Calculated results with some random noise added

wurtzite AlN in No. 186, Be_Al-Ga_Al associate; approximate HSE06; association energy (Fermi level at the valence band maximum, positive means attraction): 0.48 eV